| Compound | Space group | Functional | Polaronic binding energy of a conduction electron [meV] |
|---|---|---|---|
| orthorhombic TmOBr | Pmmn, No. 59 | ML-r2SCAN+rVV10 and r2SCAN | 104 |
| trigonal Nb2ScK3O8 | P-3m1, No. 164 | ML-DFT-r2SCAN | 237 |
| triclinic SnB3H4C5 | P-1, No. 2 | ML-DFT-r2SCAN | 58 |
| cubic ordered Hg0.25Zn0.75Te | P-43m, No. 215 | ML-r2SCAN+rVV10 and r2SCAN | 5 |
| monoclinic Pd2P2Te6 | P21/c, No. 14 | ML-r2SCAN+rVV10 and r2SCAN | 6 |
| tetragonal Bi2LuO4Cl | P4/mmm, No. 123 | ML-DFT-r2SCAN | 69 |
| YPS | P213 | ML-DFT-r2SCAN | 36 |
| hexagonal MgAs2O6 | P63/mcm, No. 193 | ML-DFT-r2SCAN | 132 |
| monoclinic MoCa4Ba5S6O6 | C2/c, No. 15 | ML-DFT-r2SCAN | 191 |
| cubic Tl2SeCl6 | Fm-3m, No. 225 | ML-r2SCAN+rVV10 and r2SCAN | 61 |
| BaSrCu2S3 | P21/m | ML-DFT-r2SCAN | 43 |
| triclinic C9H10ClNO5S | P-1, No. 2 | ML-DFT-r2SCAN | 183 |
| rhombohedral ErBe3H3C3O9 | R3m, No. 160 | ML-DFT-r2SCAN | 310 |
| Sr10CaTe8S3 | P1 | ML-DFT-r2SCAN | 42 |
| cubic BaCsH3 | Pm-3m, No. 221 | ML-DFT-r2SCAN | 157 |
| GaZrNbO6 | Imm2 | ML-DFT-r2SCAN | 262 |